Rough figures, taken from calculations and perturbed at random.

At the approximate r2SCAN level, the binding energy (positive if they attract) (C_O(0) + C_O(+2) → C_O–C_O(+2)) for a nearest-neighbor C_O–C_O pair in alpha-aluminum(III) oxide (R-3c) (remark: a level of C_O–C_O may be missing) is 5.60 eV.
The table lists the approximate PBE0 binding energy (positive if they attract) (N_O(-1) + Si_Hf(0) → N_O–Si_Hf(-1)) for a nearest-neighbor N_O–Si_Hf pair in hafnium(IV) oxide (Pca21) as about -0.13 eV.
For a system consisting of a nearest-neighbor V_Ga–H_i pair in zinc-blende gallium monoarsenide (F-43m) (remark: v_Ga–H_i can rearrange into a lower defect; v_Ga can rearrange into a lower defect), the approximate HSE06 binding energy (positive if they attract) (Fermi level at the valence band's top) is about 1.5 eV.
Note that the approximate HSE06 binding energy (positive if they attract) (Mn_Ga(+1) + S_N(+1) → Mn_Ga–S_N(+2)) for a nearest-neighbor Mn_Ga–S_N pair in hexagonal gallium mononitride is about -0.47 eV.
For a nearest-neighbor Be_Ga–Zr_Ga pair in monoclinic gallium sesquioxide, the binding energy (positive if they attract) (Fermi level at the host's own trapped hole's level) at the approximate HSE06 level of theory is about -0.21 eV.
Method: approximate HSE06; property: binding energy (positive if they attract) (Fermi level at the conduction band's bottom); structure: Al on Mg's site next to Na on Mg's site in MgO (Fm-3m); value: about 0.52 eV.
The entry for a nearest-neighbor Ti_Al–Zr_Al pair in α-aluminum(III) oxide records the approximate r2SCAN binding energy (positive if they attract) (Ti_Al(0) + Zr_Al(+1) → Ti_Al–Zr_Al(+1)) as about 0.03 eV.
The approximate HSE06 binding energy (positive if they attract) (v_Ga(0) + v_P(+1) → v_Ga–v_P(+1)) for a nearest-neighbor V_Ga–V_P pair in cubic gallium monophosphide (remark: v_Ga can rearrange into a lower defect; v_P can rearrange into a lower defect) is 2.00 eV.
Next is N on O's site next to Y on La's site in hexagonal La2O3 (P-3m1) (remark: the host may rearrange around N_O–Y_La(+5); N_O–Y_La(+5) may not be converged; the host may rearrange around N_O(+5); N_O(+5) may not be converged), where approximate HSE06 puts the binding energy (positive if they attract) (N_O(+5) + Y_La(0) → N_O–Y_La(+5)) at 0.8 eV.
Density functional theory with approximate HSE06 puts the binding energy (positive if they attract) (Fermi level at mid-gap) for a nearest-neighbor Al_Ga–In_Ga pair in β-gallium sesquioxide (C2/m) at -0.5 eV.
The approximate r2SCAN data give the binding energy (positive if they attract) (N_O(+1) + S_O(+4) → N_O–S_O(+5)) for N on O's site next to S on O's site in beta-Ga2O3 (C2/m) (remark: N_O–S_O(+5) may not be converged; the host may rearrange around N_O–S_O(+5); S_O(+4) may not be converged; the host may rearrange around S_O(+4)) as about 0.98 eV.
Within approximate HSE06, the binding energy (positive if they attract) (Ag_Zn(0) + Na_Zn(-1) → Ag_Zn–Na_Zn(-1)) for Ag on Zn's site next to Na on Zn's site in zinc-blende ZnS (F-43m) comes to 0.02 eV.
Within the approximate PBE0 approximation, the binding energy (positive if they attract) (Ga_Mg(-1) + Li_Mg(-1) → Ga_Mg–Li_Mg(-2)) for a nearest-neighbor Ga_Mg–Li_Mg pair in magnesium monoxide (Fm-3m) takes the value -0.6 eV.
The approximate PBE0 number for the binding energy (positive if they attract) (Ti_Hf(0) + v_Hf(-1) → Ti_Hf–v_Hf(-1)) of a nearest-neighbor Ti_Hf–V_Hf pair in m-hafnium(IV) oxide (remark: the host may rearrange around Ti_Hf–v_Hf(-1); Ti_Hf–v_Hf can rearrange into a lower defect; the host may rearrange around v_Hf(-1)) is 0.47 eV.
The binding energy (positive if they attract) (Fermi level at the host's own trapped hole's level) that approximate HSE06 assigns to F on O's site next to Mg on Ti's site in rutile TiO2 (P42/mnm) (remark: sensitive to the host's soft mode; the host may rearrange around F_O–Mg_Ti(+1)) is 0.98 eV.
At the approximate r2SCAN level, the binding energy (positive if they attract) (Si_Al(-1) + Si_Al(+1) → Si_Al–Si_Al(0)) for a nearest-neighbor Si_Al–Si_Al pair in w-aluminium nitride is about 0.8 eV.
